Predictions of a model fitted to DFT for materials that may not exist (not calculations):

We ran ML-r2SCAN on amorphous Ta₁₄Si₁₃.₇Ti₅.₇O₅₁.₉N₁₄.₆ (remark: a learned potential made the glass) and found that its energy of formation is -2.47 eV/atom.